Properties predicted by machine learning for possibly hypothetical materials (not calculations)

monoclinic Ra$_{5}$CuO$_{6}$ (radium copper oxide) (space group C2/m, #12), (1 3 1) surface, from the bulk band edges by ML-DFT-HSE06 → valence band maximum below the vacuum level 3.66 eV
trigonal Mg$_{2}$CdBr$_{6}$ (magnesium cadmium bromide) (space group P$\bar{3}$1m, #162), (2$\bar{1}$$\bar{1}$1) surface, from the bulk band edges by ML-DFT-HSE06 → valence band maximum below the vacuum level 7.95 eV
(0 0 1) tetragonal AsTaO$_{5}$ surface (space group P4/nmm, #129), from the bulk band edges by ML-DFT-r2SCAN → valence band maximum below the vacuum level 9.05 eV
(0 0 1) orthorhombic dicalcium aluminate surface (space group Fmmm, #69), from the bulk band edges by ML-DFT-HSE06 → valence band maximum below the vacuum level 6.55 eV
orthorhombic TlCuZrSe$_{3}$ (thallium copper zirconium selenide) (space group Cmcm, #63), (1 1 1) surface, from the bulk band edges by ML-DFT-HSE06 → valence band maximum below the vacuum level 5.13 eV
(0 0 1) tetragonal Sm$_{2}$Ti$_{2}$O$_{5}$S$_{2}$ surface (space group I4/mmm, #139), from the bulk band edges by ML-DFT-r2SCAN (remark: 4f levels left out) → valence band maximum below the vacuum level 6.48 eV
monoclinic Li$_{2}$ZnSe$_{2}$ (lithium zinc selenide) (space group Pc, #7), (0 0 1) surface, from the bulk band edges by ML-r2SCAN+rVV10 → valence band maximum below the vacuum level 5.60 eV
(2 0 $\bar{1}$) monoclinic K$_{2}$(O$_{2}$)Cl$_{2}$ surface (space group C2/m, #12), from the bulk band edges by ML-DFT-r2SCAN → valence band maximum below the vacuum level 5.85 eV
orthorhombic PtHfO$_{4}$ (platinum hafnium oxide) (space group Imma, #74), (0 1 0) surface, from the bulk band edges by ML-DFT-HSE06 → valence band maximum below the vacuum level 7.75 eV
KNaIrF6 (space group P2), (102) surface, from the bulk band edges by ML-DFT-r2SCAN → valence band maximum below the vacuum level 6.19 eV
orthorhombic MgNi$_{2}$W$_{2}$O$_{8}$ (magnesium nickel tungsten oxide) (space group Pnnm, #58), (1 1 0) surface, from the bulk band edges by ML-r2SCAN+U → valence band maximum below the vacuum level 5.60 eV
(1 1 0) orthorhombic In$_{3}$AsSe$_{3}$ surface (space group Pmn2$_{1}$, #31), from the bulk band edges by ML-DFT-r2SCAN → valence band maximum below the vacuum level 5.61 eV
(2 0 1) melilite-type Sr$_{2}$MnGe$_{2}$O$_{7}$ surface, from the bulk band edges by ML-r2SCAN+U → valence band maximum below the vacuum level 5.07 eV
rhombohedral NiMoCl$_{6}$ (nickel molybdenum chloride) (space group R$\bar{3}$, #148), (0001) surface, from the bulk band edges by ML-r2SCAN+U+rVV10 → valence band maximum below the vacuum level 7.34 eV
trigonal K$_{2}$RbReO$_{5}$ (potassium rubidium rhenium oxide) (space group P3$_{1}$21, #152), (10$\bar{1}$1) surface, from the bulk band edges by ML-DFT-HSE06 → valence band maximum below the vacuum level 5.33 eV
monoclinic RbLiTiO$_{3}$ (rubidium lithium titanium oxide) (space group C2/c, #15), (1 0 0) surface, from the bulk band edges by ML-DFT-r2SCAN → valence band maximum below the vacuum level 3.88 eV
Ba6Hf4Se7S7 (space group C2/c), (112) surface, from the bulk band edges by ML-r2SCAN+rVV10 → valence band maximum below the vacuum level 4.91 eV
PrSnBi3O7 (space group R32), (21-31) surface, from the bulk band edges by ML-DFT-HSE06 (remark: 4f levels left out) → valence band maximum below the vacuum level 4.75 eV
trigonal In$_{7}$Al$_{8}$IrO$_{24}$ (indium aluminum iridium oxide) (space group P$\bar{3}$m1, #164), (0001) surface, from the bulk band edges by ML-DFT-HSE06 → valence band maximum below the vacuum level 6.23 eV
Sr3As2 (space group P-3m1), (01-12) surface, from the bulk band edges by ML-r2SCAN+rVV10 → valence band maximum below the vacuum level 3.34 eV
rhombohedral RbInO$_{2}$ (rubidium indium oxide) (space group R$\bar{3}$m, #166), (10$\bar{1}$4) surface, from the bulk band edges by ML-DFT-HSE06 → valence band maximum below the vacuum level 4.95 eV
triclinic RbTa$_{2}$Ni$_{2}$F$_{15}$ (rubidium tantalum nickel fluoride) (space group P$\bar{1}$, #2), (1 $\bar{2}$ 1) surface, from the bulk band edges by ML-r2SCAN+U → valence band maximum below the vacuum level 9.13 eV
monoclinic CuTi$_{2}$O$_{5}$ (copper titanium oxide) (space group C2/m, #12), (1 1 $\bar{1}$) surface, from the bulk band edges by ML-DFT-HSE06 → valence band maximum below the vacuum level 7.67 eV
cubic Ba$_{2}$CeTiO$_{6}$ (barium cerium titanium oxide) (space group Fm$\bar{3}$m, #225), (1 1 1) surface, from the bulk band edges by ML-DFT-HSE06 → valence band maximum below the vacuum level 5.03 eV
(1 2 0) monoclinic Lu$_{4}$As$_{3}$PO$_{16}$ surface (space group P2/c, #13), from the bulk band edges by ML-DFT-r2SCAN → valence band maximum below the vacuum level 7.70 eV
Mg2SnGeN4 (space group Pmn21), (010) surface, from the bulk band edges by ML-DFT-r2SCAN → valence band maximum below the vacuum level 5.00 eV
(0 1 0) orthorhombic UW$_{7}$Sb$_{16}$O$_{48}$ surface (space group Pmmm, #47), from the bulk band edges by ML-DFT-HSE06 → valence band maximum below the vacuum level 6.07 eV
(1 1 1) cubic cesium hexachloroplatinate surface (space group Fm$\bar{3}$m, #225), from the bulk band edges by ML-r2SCAN+rVV10 → valence band maximum below the vacuum level 6.81 eV
(0 1 0) monoclinic Sn$_{2}$P$_{2}$O$_{6}$ surface (space group P2$_{1}$/c, #14), from the bulk band edges by ML-DFT-HSE06 → valence band maximum below the vacuum level 6.35 eV
triclinic Ca$_{3}$BiO$_{7}$ (calcium bismuth oxide) (space group P$\bar{1}$, #2), (1 0 2) surface, from the bulk band edges by ML-DFT-HSE06 → valence band maximum below the vacuum level 6.28 eV
LiSr2Fe2N3 (space group C2/c), (31-1) surface, from the bulk band edges by ML-DFT-HSE06 → valence band maximum below the vacuum level 3.30 eV
cubic TiIrP (titanium iridium phosphide) (space group F$\bar{4}$3m, #216), (1 0 0) surface, from the bulk band edges by ML-DFT-HSE06 → valence band maximum below the vacuum level 4.75 eV